Estimates for ideal, clean interfaces

- Fm-3m YSb(100) on Fd-3m LuIr2(111): surrogate r2SCAN+rVV10 work of separation (WoS) 2.62 J m⁻²
- Fm-3m TaN(100) on F-43m TiNiSn(110): surrogate r2SCAN+rVV10 (remark: this method failed a lab check: work of separation) work of separation (WoS) 2.48 J m⁻²
- HoRh (110)/BiInO3 (100) interface: surrogate r2SCAN+rVV10 (remark: this method failed a lab check: work of separation) work of separation (WoS) 2.82 J m⁻²
- HfB2 (0001)/Pd (100) interface: surrogate r2SCAN+rVV10 work of separation (WoS) 5.96 J m⁻²
- Cmcm FeAl6(100) on I41md NbAs(001): surrogate r2SCAN+rVV10 work of separation (WoS) 3.93 J m⁻²
- TaN (10-10) (P-62m)/BiI3 (0001) interface: surrogate r2SCAN+rVV10 (remark: this method failed a lab check: work of separation) work of separation (WoS) 1.33 J m⁻²
- Na2PtO2 (011)/ZrSiO4 (110) interface: surrogate r2SCAN+rVV10 work of separation (WoS) 0.61 J m⁻²
- P4/mmm MnPt(101) on Pa-3 PdSb2(100): surrogate r2SCAN+rVV10 work of separation (WoS) 1.89 J m⁻²
- β-W (110)/TiSi (001) interface: surrogate r2SCAN+rVV10 work of separation (WoS) 4.02 J m⁻²
- R-3c InF3(0001) on F-43m BN(111)B: surrogate r2SCAN+rVV10 work of separation (WoS) 1.77 J m⁻²
- Fm-3m Au(110) on P3221 SiO2(10-11): surrogate r2SCAN+rVV10 (remark: this method failed a lab check: work of separation) work of separation (WoS) 1.46 J m⁻²
- WP2 (010)/ScAlN2 (010) [wurtzite (10-10)] interface: surrogate r2SCAN+rVV10 (remark: this method failed a lab check: work of separation) work of separation (WoS) 2.69 J m⁻²
- AgScO2 (01-12)/NdSF (001) interface: surrogate r2SCAN+rVV10 work of separation (WoS) 0.87 J m⁻²
- IrSi (101)/CsPbF3 (100) interface: surrogate r2SCAN+rVV10 (remark: this method failed a lab check: work of separation) work of separation (WoS) 0.9 J m⁻²
- Au (100)/PdGa (100) interface: surrogate r2SCAN+rVV10 work of separation (WoS) 2.41 J m⁻²
- Sr3SnO (100)/Ca2Si (011) interface: surrogate r2SCAN+rVV10 (remark: this method failed a lab check: work of separation) work of separation (WoS) 1.05 J m⁻²